All results below come from a machine-learned surrogate that estimates what the named method would give; none is a calculation or measurement. Some random noise has been added.

Density functional theory with estimated r2SCAN+rVV10 puts the relaxed separation work (lower of the values for leaving the impurity on the film or on the substrate) for CuAu(101) bonded to LiF(001) (rock salt structure) with 0.83 ML of Cl in between (remark: this method failed a lab check: a work of adhesion's change between two substrates) at 0.4 J/m².
For a vacancy decorated with one Sn and one Sb on adjacent substitutional sites in Si, the total binding energy (energy released on assembling the neutral cluster from isolated neutral defects) at the estimated HSE06 level of theory is about 3.1 eV.
The estimated HSE06 total cluster binding energy for a vacancy decorated with two Mg and one Al on adjacent substitutional sites in Si (Fd-3m) (remark: all defects neutral) is 4.9 eV.
Density functional theory with estimated r2SCAN+rVV10 puts the interfacial work of separation (both surfaces relaxed, impurity retained by the one that binds it more strongly) for W(110) bonded to CaZrO3(001) (orthorhombic perovskite structure) with S at 0.58 monolayer coverage in between (remark: this method failed a lab check: a work of adhesion's change between two substrates) at about 0.6 J/m².
With estimated r2SCAN, the segregation energy (best interface site versus semiconductor bulk, negative values favour pile-up) for an extra Ag atom between lattice sites at the interface between V5Si3 and SiGe(001) (remark: an idealized interface) is -2.2 eV.
For the Cr/SiGe(110) interface with an extra Zn atom between lattice sites (remark: an idealized interface), the segregation energy (best interface site versus semiconductor bulk, negative values favour pile-up) expected from estimated r2SCAN is about -2.3 eV.
